{"formula": "Tl₂Ti₂O₇", "sg": "#96", "case": "(001) surface", "xc": "ML-DFT (r2SCAN)", "surface energy per unit area [J/m²]": 0.93}
{"formula": "NaBiS₂", "sg": "#166", "case": "(10-14) surface", "xc": "ML-DFT (r2SCAN)", "surface energy per unit area [J/m²]": 0.30}